Estimated by a model fitted to DFT

surrogate HSE06 gives the +2 state of Si atom at an interstitial site in zinc-blende GaP a migration barrier of 1.25 eV. ML-estimated hybrid DFT (HSE06) predicts that interstitial vanadium diffusion in tetragonal zirconium(IV) oxide (space group P4₂/nmc, no. 137) (q = +3) has a migration barrier of 2.36 eV.